Estimates, from a fitted model

Columns: ML-estimated minimum direct gap [electronvolts]; ML-estimated fundamental band gap [eV]; ML-estimated Debye temperature [kelvin]; ML-estimated total thermal conductivity [W/(m K)]; ML-estimated formation enthalpy [eV/at.]
GdCo0.96Ni0.04O2.968 is 2.16, 1.34, 450, 5.0, -2.59
CuSiTe3 is 1.07, 0.81, 180, 1.42, -0.19
Er3P6N13 is 4.69, 4.06, 580, 8.0, -1.12
Cu3AsP3 is 0.99, 0.99, 330, 8.1, -0.12
SnBrI (#62) is 2.55, 2.87, 120, 0.65, -0.67
Ti2Zn3O7 is 4.10, 3.40, 520, 2.52, -2.55
Rb5Sr3Tm2As3S16 is 2.88, 2.51, 210, 0.66, -1.42
TaPO is 1.28, 1.00, 420, 7.5, -1.78
GeS0.3Se0.7 is 1.31, 1.30, 230, 1.40, -0.30
ZnY0.3Fe1.7O4 is 2.22, 1.98, 540, 5.3, -1.99
Sr7H12Br1.7F0.3 is 4.82, 4.15, 340, 1.99, -0.96
Na3NO3 is 2.02, 1.96, 370, 2.01, -1.16
Cr0.47Y1.53O3 is 3.91, 3.25, 530, 3.85, -3.58
KTbSb2Se6 is 1.44, 1.19, 170, 0.60, -0.89
CsErS2O8 is 7.80, 7.48, 280, 1.86, -2.37
Cs2CdVBr6 is 2.07, 1.99, 140, 0.50, -1.55
MnSb1.9Mo0.1O6 is 2.38, 1.94, 440, 6.9, -1.77
CuH5C5ClBrN2 is 2.63, 2.56, 240, 1.87, -0.12
Rb3Bi2Cl9 is 3.76, 3.02, 160, 0.375, -1.58
InSeBr (indium selenide bromide) is 2.74, 2.49, 150, 1.58, -0.82
Er2MgS4 (Fd-3m) is 2.99, 3.24, 280, 3.30, -2.14
ZrNF (zirconium nitride fluoride) is 3.60, 3.14, 510, 6.5, -2.80
Rb3NbSe4 (#62) is 2.65, 2.56, 140, 0.76, -1.26
Pb0.4Sr0.6Ti0.995Mn0.005O3 is 3.60, 3.21, 440, 2.64, -3.08